According to ML-r2SCAN and r2SCAN+rVV10, K2Si5As3P3 [C2/c] has a static dielectric constant of 10.
At the ML-DFT-r2SCAN level, As3TaC3 [Cmcm] shows a phonon-limited resistivity at 300 K of 39 μΩ cm.
At the ML-r2SCAN with HSE06's shift level, amorphous As43Ge30Te27 (remark: a learned potential made the glass; this method failed a lab check) shows an estimated Tauc gap of 0.5 eV.
According to ML-DFT-HSE06, a (001)-oriented surface of Ca5Sn3S11 [Cm] (from the bulk band edges) has an ionization energy of 6.3 eV.
According to ML-r2SCAN+rVV10, Tl2YGaCl6 [R3] has an electron effective mass of 1.1 electron masses.
At the ML-DFT-r2SCAN level, Zn3(PS4)(FeS3) [R-3c] shows a formation energy of -0.6 eV per atom.
At the ML-r2SCAN+U level, Ge2As4W3O15 [C2/m] (remark: without LO-TO splitting) shows a highest zone-center phonon of 928 cm⁻¹.
At the ML-r2SCAN+rVV10 level, BiAl3Te3 [R-3m] shows an estimated band gap of 1.1 eV.
At the ML model of a dielectric-dependent hybrid + spin-orbit coupling level, the SrSnO3/KTaO3 interface, strained to K0.5Ag0.5TaO3 (001) (remark: this method failed a lab check) shows an electron barrier from the first layer into the second of -0.3 eV.
At the ML-r2SCAN+rVV10 level, amorphous Si60Al32Y8 oxide (remark: a learned potential made the glass) shows a Young's modulus of 82 GPa.
At the ML-r2SCAN with HSE06 band edges level, a C atom occupying an As lattice site in In6As2Se5S [P1] (in the growth limit that most favours this defect) (remark: further charges may be stable) shows a formation energy with Fermi level in mid gap of 2.9 eV.
At the ML-r2SCAN+rVV10 level, amorphous HfAlZrON (21.2 at.% Hf, 8.9 at.% Al, 8.5 at.% Zr, 38.7 at.% O and 22.7 at.% N) (remark: a learned potential made the glass) shows a density of 7.7 g/cm³.
According to ML-r2SCAN+U, RbNaCr4Fe2O16 [P4/nmm] has a hole mass of 7 m_e.
At the ML-DFT-r2SCAN level, La3Rh2PdAg3 [P-62m] shows an estimated band gap of 0.0 eV.
At the ML-DFT-HSE06 level, HgSnF6 [C2/m] shows an estimated band gap of 4.3 eV.
According to ML-r2SCAN with HSE06 band edges, a H interstitial defect in Ra3Ga6Cu4W2O24 [R3] (in the growth limit that most favours this defect) (remark: further charges may be stable) has a formation energy with Fermi level in mid gap of -0.1 eV.
According to ML-r2SCAN+U and HSE06, Li4NiPtO6 [C2] has a static dielectric constant of 15.
At the ML-r2SCAN with HSE06's shift level, amorphous Nb–P (66 at.% Nb and 34 at.% P) (remark: a learned potential made the glass; this method failed a lab check) shows an estimated Tauc gap of 3.0 eV.
At the ML-DFT-r2SCAN level, Ag9Zn2Al [P4/mmm] shows a shear modulus of 26 GPa.
At the ML-DFT-HSE06 level, BaLaV2O6 [R3c] shows an electronic permittivity of 6.9.
At the ML-DFT-HSE06 level, Fr2PtCl6 [Fm-3m] shows an estimated band gap of 3.3 eV.
According to ML-DFT-r2SCAN, the Zn_Hf–Hf_Zn double antisite in HfZn2Se2O2 [P21/c] (charge: 0) has an energy to exchange two nearby atoms of 2.6 eV.
According to ML-DFT-r2SCAN, a (10-10)-oriented surface of K7BaY2B15O30 [R32] has a surface energy of 0.7 J/m².
At the ML-r2SCAN with HSE06's shift level, amorphous tantalum strontium hafnium niobium oxide (Sr/(Ta+Sr+Hf+Nb) = 0.21, Hf/(Ta+Sr+Hf+Nb) = 0.2, Nb/(Ta+Sr+Hf+Nb) = 0.05) (remark: a learned potential made the glass; this method failed a lab check) shows an estimated Tauc gap of 4.8 eV.
At the ML-DFT-r2SCAN level, amorphous Zr–Nb–Cu–N (35 at.% Zr, 24 at.% Nb, 22 at.% Cu and 19 at.% N) (remark: a learned potential made the glass) shows a formation energy of -0.5 eV/atom.
At the ML-r2SCAN+U level, Na2FeF5 [C2/c] (at T = 300 K) shows an isotopically pure lattice thermal conductivity of 1.4 W/(m K).
At the ML-r2SCAN+rVV10 level, amorphous In–Si–Te–S (16 at.% In, 36 at.% Si, 22 at.% Te and 26 at.% S) (remark: a learned potential made the glass) shows a Young's modulus of 32 GPa.
According to ML-DFT-r2SCAN, amorphous Co–Pb–Ni–Al (65 at.% Co, 18 at.% Pb, 14 at.% Ni and 3 at.% Al) (remark: a learned potential made the glass) has a density of 9.6 g/cm³.
At the ML-DFT-r2SCAN level, TiNb3V8B8Pt4 [Cmmm] shows a shear modulus of 149 GPa.
At the ML-RPBE level, a (100)-oriented surface of ZnCuGa [Amm2] shows an adsorption energy of S by RPBE of -0.6 eV.
According to ML-HSE06 + spin-orbit coupling, the InAlP (In fraction 0.9375)/HgMgS (Hg fraction 0.6875) interface, strained to MgS0.3125Se0.6875 (001) (remark: this method failed a lab check) has a hole barrier from the first layer into the second of 0.5 eV.
At the ML-r2SCAN+U, with HSE06's ε∞ level, Ag2NiHfO4 [P2/c] shows a static dielectric constant of 11.